Q: What does ML-PBE0 give for a B dopant on a Si site in silica (SiO2) [P3_221] (remark: further charges may be stable)?
A: The (-/0) acceptor level above the valence band is 2.53 eV.

Task: estimate the ML-r2SCAN+rVV10 with HSE06 band edges result for a film of tetragonal TiSb2(112) on cubic In2O3(110) (remark: this method failed a lab check).
Answer: barrier height Φ_Bn -0.38 eV

Q: What does ML-r2SCAN+rVV10 with HSE06 band edges give for a Li dopant on a Ca site in Ca2CdMgTe4 [I-42m] (remark: further charges may be stable)?
A: The (-/0) acceptor level above the valence band is 0.64 eV.

Task: estimate the ML-r2SCAN with HSE06 band edges result for a N dopant on an O site in lithium niobite (LiNbO2) (remark: further charges may be stable).
Answer: (0/+) donor level above the valence band 0.01 eV

Task: estimate the ML-r2SCANh result for Li6Mg3Ge3Sb6P2 [I-42d] (remark: without LO-TO splitting).
Answer: highest optical phonon frequency at Γ 414 cm⁻¹

Q: What does ML-HSE06 give for an O monovacancy in Na2ZrSe2O6F2 [Cmce] (remark: further charges may be stable)?
A: The (0/+) donor level above the valence band is 2.50 eV.

Task: estimate the ML-r2SCAN+rVV10 with HSE06 band edges result for Cu(111) on SiO2(101) (α-cristobalite structure).
Answer: barrier height Φ_Bn 3.90 eV

Q: What does ML-PBEsol give for the (111) surface of Mn3Ni2 [P4/nmm]?
A: The WF is 4.62 eV.